- ScMg2Cu9 (R-3m): ML-r2SCAN, from the Fermi surface mean plasma frequency 5.15 eV
- hexagonal Pd5La3 (P-62m): ML-r2SCAN meta-GGA plasma frequency 2.77 eV
- tetragonal Pd9Zn5TiZr27 (P4/mmm): ML-r2SCAN meta-GGA plasma frequency 2.55 eV
- La3CoC3 (Cmcm): ML-r2SCAN meta-GGA plasma frequency 1.80 eV
- orthorhombic Sn9Ga2Ca3 (Immm): ML-r2SCAN meta-GGA plasma frequency 4.64 eV
- cubic RuLu (Pm-3m): ML-r2SCAN, from the Fermi surface mean plasma frequency 7.29 eV
- orthorhombic GeTh3Te4 (Cmmm): ML-r2SCAN+rVV10 plasma frequency 2.41 eV
- tetragonal IrCrO4 (I4_1md): ML-r2SCAN+U plasma frequency 1.72 eV
- tetragonal Pt3IrAl7Mg3Ca2 (P-4m2): ML-r2SCAN meta-GGA plasma frequency 4.69 eV
- tetragonal In4ScBa5 (P4/mmm): ML-r2SCAN meta-GGA plasma frequency 3.01 eV
- Nb7As4 (P-3m1): ML-r2SCAN meta-GGA plasma frequency 2.83 eV
- Zr4W3Re5 (P6/mmm): ML-r2SCAN meta-GGA plasma frequency 3.46 eV
- trigonal LaCoTe8IrPd5 (P3m1): ML-r2SCAN meta-GGA plasma frequency 2.58 eV
- Sr2Ca9Ga (Cmmm): ML-r2SCAN meta-GGA plasma frequency 2.30 eV
- Mg6B2N (P-6m2): ML-r2SCAN meta-GGA plasma frequency 4.50 eV
- monoclinic SeBi5 (P2_1/m): ML-r2SCAN meta-GGA plasma frequency 4.26 eV
- Sr3Pd13Ni2 (P6/mmm): ML-r2SCAN meta-GGA plasma frequency 3.09 eV
- MnWAgRu (F-43m): ML-r2SCAN meta-GGA plasma frequency 3.70 eV
- hexagonal BiTaTiC (P-6m2): ML-r2SCAN meta-GGA plasma frequency 4.82 eV
- tetragonal La2InSi4Ru7 (P4/mbm): ML-r2SCAN meta-GGA plasma frequency 3.17 eV
- Nb9Fe3Te6S8 (Pmna): ML-r2SCAN meta-GGA plasma frequency 1.08 eV
- orthorhombic La5Sc6Sn6P3Ir12 (Amm2): ML-r2SCAN meta-GGA plasma frequency 2.31 eV
- orthorhombic Pt4Pd5ZnZrHf3 (Pmm2): ML-r2SCAN meta-GGA plasma frequency 3.27 eV
- tetragonal Rh4Mg3Ca (P4/mmm): ML-r2SCAN meta-GGA plasma frequency 6.07 eV
- monoclinic Bi2Sn3 (C2/c): ML-r2SCAN+rVV10 plasma frequency 6.29 eV
- cubic Sr4Mo (Im-3m): ML-r2SCAN meta-GGA plasma frequency 2.43 eV
- hexagonal Sn3Ir2Hf3 (P-62m): ML-r2SCAN meta-GGA plasma frequency 3.84 eV
- orthorhombic Ga2AlFe6 (Immm): ML-r2SCAN meta-GGA plasma frequency 4.43 eV
- orthorhombic Pt3Ru3MoGaAl4Ca3 (Amm2): ML-r2SCAN meta-GGA plasma frequency 2.76 eV
- tetragonal Pd9Mg2Y (P4/mmm): ML-r2SCAN meta-GGA plasma frequency 4.24 eV
- tetragonal CoV2Ti2 (I4/mmm): ML-r2SCAN meta-GGA plasma frequency 3.78 eV
- orthorhombic Co6InSe (Pmmn): ML-r2SCAN, from the Fermi surface mean plasma frequency 3.37 eV